Surrogate-model predictions

formula & method & remark & interface separation energy [J m-2] \\
\hline
Nb$_3$Sn(100)/YRh$_2$(100) interface & ML-r2SCAN+rVV10 & - & 4.63 \\
Fm-3m Al(111) on Pbca PdSe2(001) & ML-r2SCAN+rVV10 & this method failed a lab check: work of separation & 0.94 \\
Bi(0001)/SrMg$_2$Sb$_2$(0001) interface & ML-r2SCAN+rVV10 & this method failed a lab check: work of separation & 0.58 \\
Tl(10$\bar{1}$0)/CuAl$_2$(101) interface & ML-r2SCAN+rVV10 & - & 1.22 \\
Cu(100)/Ta$_2$Ni(101) interface & ML-r2SCAN+rVV10 & - & 4.3 \\
Zn(10$\bar{1}$0)/PrHg(100) interface & ML-r2SCAN+rVV10 & - & 2.13 \\
hexagonal Co(10$\bar{1}$0)/tetragonal PbTiO$_3$(100) interface & ML-r2SCAN+rVV10 & this method failed a lab check: work of separation & 1.78 \\
Nb$_2$Se(001)/LaSn$_3$(100) interface & ML-r2SCAN+rVV10 & - & 1.22 \\
Cu(111)/SrPd$_5$(0001) interface & ML-r2SCAN+rVV10 & - & 3.39 \\
Mo$_3$Ga(110)/Ba$_2$Nb$_5$O$_9$(001) interface & ML-r2SCAN+rVV10 & - & 2.48 \\
YOF(0001)/Li$_3$Sb(100) interface & ML-r2SCAN+rVV10 & - & 0.54 \\
Co$_2$MnSn(100)/LaOBr(001) interface & ML-r2SCAN+rVV10 & this method failed a lab check: work of separation & 0.71 \\